Pt(001)/scheelite-type HfGeO₄(112) interface
functional: ML-r2SCAN+rVV10
remark: this method failed a lab check
ideal work of separation (W_sep): 1.7 J m⁻²

Rh(111)/niobium monoxide-type NbO(110) interface
functional: ML-r2SCAN+rVV10
remark: this method failed a lab check
ideal work of separation (W_sep): 4.0 J m⁻²

CuPd(110) on Si-ended Mo3Si(110) (A15 structure)
functional: ML-r2SCAN+rVV10
remark: this method failed a lab check
ideal work of separation (W_sep): 3.6 J m⁻²

Au(001)/monazite-type LaPO₄(001) interface
functional: ML-r2SCAN+rVV10
remark: this method failed a lab check
ideal work of separation (W_sep): 0.6 J m⁻²

Mg(0001)/rutile-type MgF₂(101) interface
functional: ML-r2SCAN+rVV10
remark: this method failed a lab check
ideal work of separation (W_sep): 0.5 J m⁻²

Al3Sc(111) on ZrO2(100) (polar orthorhombic hafnia structure)
functional: ML-r2SCAN+rVV10
remark: this method failed a lab check
ideal work of separation (W_sep): 1.5 J m⁻²

Os(0001)/rock salt-type NaCl(110) interface
functional: ML-r2SCAN+rVV10
remark: this method failed a lab check
ideal work of separation (W_sep): 0.6 J m⁻²

Ti(0001)/ζ-Fe2N-type Mo₂C(111) interface
functional: ML-r2SCAN+rVV10
remark: this method failed a lab check
ideal work of separation (W_sep): 4.8 J m⁻²

Au(001)/Al-terminated 211 MAX-type Ta₂AlC(0001) interface
functional: ML-r2SCAN+rVV10
remark: this method failed a lab check
ideal work of separation (W_sep): 3.5 J m⁻²

Ta(110) on WB(112) (α-MoB structure)
functional: ML-r2SCAN+rVV10
remark: this method failed a lab check
ideal work of separation (W_sep): 5.1 J m⁻²

In(101) on AlF3(01−12) (rhombohedral trifluoride structure)
functional: ML-r2SCAN+rVV10
remark: this method failed a lab check
ideal work of separation (W_sep): 0.3 J m⁻²

Rh(001)/Ta-terminated CuAl2-type Ta₂B(001) interface
functional: ML-r2SCAN+rVV10
remark: this method failed a lab check
ideal work of separation (W_sep): 6.3 J m⁻²

TiN(001)/Sn-terminated orthorhombic perovskite-type CaSnO₃(010) interface
functional: ML-r2SCAN+rVV10
remark: this method failed a lab check
ideal work of separation (W_sep): 2.5 J m⁻²

CuPd(110) on RuB2(210) (ruthenium diboride structure)
functional: ML-r2SCAN+rVV10
remark: this method failed a lab check
ideal work of separation (W_sep): 3.4 J m⁻²

Al(001)/fluorite-type CoSi₂(110) interface
functional: ML-r2SCAN+rVV10
remark: this method failed a lab check
ideal work of separation (W_sep): 2.8 J m⁻²

Mo(110)/rock salt-type ZrN(001) interface
functional: ML-r2SCAN+rVV10
remark: this method failed a lab check
ideal work of separation (W_sep): 3.2 J m⁻²